According to ML-r2SCAN meta-GGA, CoFe2Ru (No. 225) has a bulk modulus of 216 GPa.
According to ML-r2SCAN meta-GGA, Al2Ho3In11Pt6 (No. 123) has a bulk modulus of 104 GPa.